Estimated by a model fitted to DFT

Compound & Functional & Remark & Work of separation [J/m²] \\
\hline
layered LiNbO2 (0001)/α-Cr2O3 (0001) junction & ML-r2SCAN+rVV10 & - & 2.3 \\
cubic ScSe (100)/cubic HfPdSn (100) junction & ML-r2SCAN+rVV10 & this method failed a lab check: work of separation & 1.3 \\